Estimates, from a fitted model

Columns: ML-estimated elastic constant C12 [GPa]; ML-estimated shear modulus μ [GPa]
Te₃P₂ is 14.1 17
samarium trihydride (SmH₃) is 29.5 47
Ti0.24V0.76 is 112 38
TmBr3 is 9.8 9
LuCu is 58 39
Re₀.₇₈Os₀.₂₂ is 261 210
CsBaF₃ is 23.2 16
Ti0.42V0.58 is 110 33
Hf₀.₉₉V₀.₀₁C₀.₉₄ is 104 190
Ag₀.₉₄Au₀.₀₆ is 92 32
RbAgSO₄ is 34.3 13
europium(III) iodide (EuI₃) is 8.5 8
CaPd₃ is 102 42
ClSn₂ is 18.4 13
LuNi is 73 34
Fm-3m Cd₂Si is 42.1 33
Sc₃Ga₅O₁₂ is 131 90
R-3 NaBrF6 is 8.8 10
Zr₂.₈₆N₃.₂O₀.₈ is 160 110
F-43m BAs₀.₈₅P₀.₁₅ is 73 130
Gd₂Pb₂Se₇ is 35.4 24
Fm-3m Mg₀.₉₅Cd₀.₀₅O is 96 120
CsTaO3 is 52 40
Na₀.₃Ag₀.₇F is 46.5 14
Co0.06Pt0.94 is 227 71
HfCd₂F₈ is 52 31
In2Ti2S7 is 29.5 22
BaMn₂O₄ is 64 57
CeHf₃Hg₂ is 63 39
V₀.₈₉Cr₀.₁₁ is 126 49
I4/mmm HoFe2B2N is 128 110
Mn3Al2(CuO4)3 is 111 73